Properties predicted by machine learning for known or invented materials (not first-principles results).

crystal; theory; free energy of solute segregation to grain boundaries [eV]
Pd in W at 450 K; ML-r²SCAN; -1.52